Surrogate-model predictions

| crystal | functional | work of separation (WoS) [J/m²] |
|---|---|---|
| TbMg(100)/FePt(001) | ML-predicted r²SCAN+rVV10 | 4.1 |
| Fm-3m CoO(100) on F-43m AgI(110) | ML-predicted r²SCAN+rVV10 | 0.4 |
| TiAl(101)/Y2BiO2(101) | ML-predicted r²SCAN+rVV10 | 1.6 |
| Sc2Se3(001)/LiZnP(110) | ML-predicted r²SCAN+rVV10 | 1.1 |